Estimates, from a fitted model

# ML-estimated static relative permittivity
SrPrGaS4 (I4/mmm) is 14
BaRu(GeO3)3 is 9
LaMnSrRuO6 (I4/mcm, no. 140) is 23
La2SmSbO5 is 22
Ba3GdVCO9 is 13
PbTi0.6Sn0.4O3 is 702
Ca4SbAsO is 21
AgP0.33Nb0.67O3 is 30